These calculated values have been blurred a little, so none is exact.

The approximate r²SCAN number for the (+/0) level relative to the valence band maximum of Ga-site Mn next to N-site As in gallium nitride (GaN) is about 1.1 eV.
Using approximate r²SCAN, we find that the shift in band alignment of In0.25Ga0.75As with respect to GaAs for N in place of As at the interface of In0.25Ga0.75As on GaAs(001) (0.78×10¹⁴ per cm²) is -0.01 eV.
We consider the Ga0.375In0.625P/InP heterojunction, pseudomorphic on In0.8125Al0.1875P(001), for which the approximate HSE06 + SOC E_v(In0.625Ga0.375P) - E_v(InP) is about 0.05 eV.
Here the binding energy E_b (neutral defects, positive = bound) for a single vacancy next to substitutional In in Si is given by approximate HSE06 as 2.53 eV.
We consider O-site N next to Si-site Al in zircon-type ZrSiO4 (remark: the host may rearrange around Al_Si–N_O(+2)), for which the approximate PBE0 binding energy E_b (Al(Si)[-] + N(O)[3+] -> (Al(Si)–N(O))[2+], positive = bound) is 2.97 eV.
In the approximate r2SCAN+rVV10 description of orthorhombic NiSi (111)/hexagonal Zr2N2S (0001) (remark: this method failed a lab check: work of separation), the work of separation is about 2.02 J m⁻².
For a vacant O site next to Hf-site W in monoclinic ordered Hf0.5Zr0.5O2 (Pc, monoclinic, chemically ordered alloy), approximate r²SCAN gives the (+/0) level relative to the valence band maximum as 3.1 eV.
The approximate HSE06 binding energy E_b (neutral defects, positive = bound) for Te-site P next to Te-site N in zinc telluride (ZnTe) is 0.33 eV.
